Approximate values: calculated results with some random noise added.

Using approximate DFT-HSE06, we find that the association energy (neutral defects, > 0 is attractive) for C on O's site next to interstitial H in beta-Ga2O3 (C2/m) is 1.4 eV.
Approximate DFT-HSE06 puts the association energy (neutral defects, > 0 is attractive) for N on C's site next to interstitial C in C (Fd-3m) at about 5.59 eV.
The association energy (neutral defects, > 0 is attractive) that approximate DFT-HSE06 assigns to a vacancy of In next to interstitial H in InGaZnO4 (P2/m, an ordered alloy) (remark: the host may rearrange around v_In–H_i(0); the host may rearrange around v_In(0)) is about 3.1 eV.
For a system consisting of a S_O-V_Si pair in α-quartz silica, the approximate DFT-HSE06 association energy (neutral defects, > 0 is attractive) is about 6.69 eV.
Property: association energy (neutral defects, > 0 is attractive); system: a N_O-Zr_Si pair in alpha-quartz silica (P3_221); approximate DFT-HSE06 value: -0.5 eV.
Here the association energy (neutral defects, > 0 is attractive) for a Zr_Si-O_i pair in quartz (silica) (P3_221) is given by approximate DFT-HSE06 as about 0.0 eV.
With approximate DFT-HSE06, the association energy (neutral defects, > 0 is attractive) for a W_In-H_i pair in c-indium(III) oxide is about -0.2 eV.
Approximate DFT-HSE06 association energy (neutral defects, > 0 is attractive) for a C_N-N_O pair in sinoite (disilicon dinitride oxide): about -0.5 eV.
Approximate DFT-HSE06 predicts the association energy (neutral defects, > 0 is attractive) for a F_O-K_Sn pair in alpha-tin monoxide to be 0.8 eV.
